* Al12Si (Im-3), (100) surface: ML-DFT-r2SCAN tensile surface stress averaged over directions 1.2 N/m
* Ta3Se4 (C2/m), (201) surface: ML-DFT-r2SCAN tensile surface stress averaged over directions 1.0 N/m
* Mg2GeS3 (Cc), (010) surface: ML-DFT-r2SCAN tensile surface stress averaged over directions 0.2 N/m
* PdPtAgZn (P4mm), (001) surface: ML-DFT-r2SCAN tensile surface stress averaged over directions 1.0 N/m